Neural-network predictions for real and hypothetical materials (not first-principles results)

We ran ML-r²SCAN+rVV10 with HSE06 band edges on the CuZn (110)/SiO₂ (110) (rutile structure) interface and found that its ΦBn is 3.31 eV.

We ran ML-r²SCAN+rVV10 with HSE06 band edges on CoAl(110) on Sr-ended SrHfO3(101) (orthorhombic perovskite structure) and found that its ΦBn is 2.28 eV.

We ran ML-r²SCAN+rVV10 with HSE06 band edges on the Ga (010)/MgCO₃ (101̄4) (calcite type) interface and found that its ΦBn is 2.89 eV.

When the Ti (0001)/ZrO₂ (210) (polar orthorhombic hafnia structure) interface is calculated with ML-r²SCAN+rVV10 with HSE06 band edges, the ΦBn is 1.04 eV.

We ran ML-r²SCAN+rVV10 with HSE06 band edges on the Pt (001)/PbF₂ (111) (fluorite type) interface and found that its ΦBn is 3.21 eV.

When the Mo (110)/BaF₂ (110) (fluorite type) interface is calculated with ML-r²SCAN+rVV10 with HSE06 band edges, the ΦBn is 2.81 eV.

When the Tl (0001)/Hf-terminated SrHfO₃ (101) (orthorhombic perovskite type) interface is calculated with ML-r²SCAN+rVV10 with HSE06 band edges, the ΦBn is 2.36 eV.

We ran ML-r²SCAN+rVV10 with HSE06 band edges on the Ag (111)/LiYF₄ (101) (scheelite type) interface and found that its ΦBn is 4.19 eV.

When the Nb (110)/CaCO₃ (101̄4) (calcite type) interface is calculated with ML-r²SCAN+rVV10 with HSE06 band edges, the ΦBn is 2.67 eV.

We ran ML-r²SCAN+rVV10 with HSE06 band edges on the Pt₃Sn (111)/Ga₂O₃ (100) (β-gallia structure) interface and found that its ΦBn is 1.05 eV.

When the Ag (001)/La₂SiO₅ (1̄01) (X1 oxyorthosilicate type) interface is calculated with ML-r²SCAN+rVV10 with HSE06 band edges, the ΦBn is 2.81 eV.

We ran ML-r²SCAN+rVV10 with HSE06 band edges on the Ga (010)/Zr-terminated CaZrO₃ (010) (orthorhombic perovskite type) interface and found that its ΦBn is 2.04 eV.

When Pt(111) on PbF2(110) (fluorite structure) is calculated with ML-r²SCAN+rVV10 with HSE06 band edges, the ΦBn is 3.34 eV.

When the Y (0001)/YF₃ (001) (β-YF3 type) interface is calculated with ML-r²SCAN+rVV10 with HSE06 band edges, the ΦBn is 2.62 eV.

When the In (101)/LaInO₃ (001) (orthorhombic perovskite type) interface is calculated with ML-r²SCAN+rVV10 with HSE06 band edges, the ΦBn is 1.37 eV.

When Pb(001) on LaGaO3(120) (orthorhombic perovskite structure) is calculated with ML-r²SCAN+rVV10 with HSE06 band edges, the ΦBn is 2.11 eV.